ML-r²SCAN gives the (0001) surface of CsSrGaF6 (space group P312) an E_vac − E_VBM of 7.17 eV. ML-r²SCAN gives a K3Li3Mg8Sb2Te16(1 1 1) slab (space group P-4) an E_vac − E_VBM of 4.99 eV. ML-r²SCAN gives the (110) surface of RuSeS (space group Pmn21) an E_vac − E_VBM of 4.92 eV. ML-r²SCAN gives the (100) surface of PGe (space group C2/m) an E_vac − E_VBM of 5.29 eV. ML-r2SCAN+rVV10 predicts that a BiNO4(0 0 1) slab (space group P2_1) has an E_vac − E_VBM of 8.23 eV. ML-r2SCAN+rVV10 predicts that a BiCaO2Cl(0 0 1) slab (space group P2_1/m) has an E_vac − E_VBM of 6.45 eV. ML-r²SCAN gives the (010) surface of PbGaCO4 (space group Pnma) an E_vac − E_VBM of 5.77 eV. ML-r²SCAN predicts that an AuInHfO5(0 0 1) slab (space group P2_1) has an E_vac − E_VBM of 6.80 eV. ML-r2SCAN+rVV10 predicts that an YGaO3(11-20) slab (space group P6_3cm) has an E_vac − E_VBM of 6.18 eV. ML-r²SCAN predicts that a C16H12CoO6(1 0 -2) slab (space group P2_1/c) has an E_vac − E_VBM of 4.62 eV. ML-r²SCAN gives a (0 4 1) slab of Tl2Ge3O6(O2) (space group Cmcm) an E_vac − E_VBM of 6.38 eV. ML-r²SCAN gives the (201) surface of MgGe5Be4Te10 (space group Cm) an E_vac − E_VBM of 5.04 eV. ML-r2SCAN+U predicts that the (100) surface of Rb2MnV3Co2O14 (space group P4bm) has an E_vac − E_VBM of 6.05 eV. ML-r²SCAN predicts that a MgO(10-10) slab (space group P6_3mc) has an E_vac − E_VBM of 5.55 eV. ML-r²SCAN gives a BeSc2Se4(1 1 0) slab (space group Fd-3m) an E_vac − E_VBM of 5.76 eV. ML-r2SCAN+rVV10 predicts that a KCuUS3(1 3 0) slab (space group Cmcm) has an E_vac − E_VBM of 3.75 eV.